These calculated values have been blurred a little, so none is exact.

For a system consisting of a defect pair of magnesium on the aluminum site and calcium on the aluminum site in aluminum nitride, the approximate r²SCAN (-1/-2) defect level above the top of the valence band is about 1.8 eV.
According to approximate HSE06 + SOC, the energy change on segregation from the bulk for the Se dopant occupying void site 1, surrounded by 4 Ti, 2 Ge and 1 Si atoms, in the film of amorphous-Ti0.62(Si,Ge)0.38-on-Si0.5Ge0.5 contact sample 4 equals -2.0 eV.
Approximate HSE puts the (-1/-2) defect level below the bottom of the conduction band for a defect pair of a native fluorine interstitial and sodium on the calcium site in calcium fluoride (Fm-3m, No. 225) at about 6.94 eV.
When Be incorporated on Ga or In sites at the In0.25Ga0.75As/GaAs(001) heterojunction interface (1.56·10¹⁴ at./cm²) is treated with approximate r²SCAN, the interfacial segregation energy relative to bulk GaAs is about -0.11 eV.
For the interfacial segregation energy relative to bulk Si0.75Ge0.25 of Ga in place of Ge or Si at the interface of Si on Si0.75Ge0.25(001) (1.66×10¹⁴ per cm²) (remark: the alloy is an ordered stand-in), approximate HSE yields -0.03 eV.
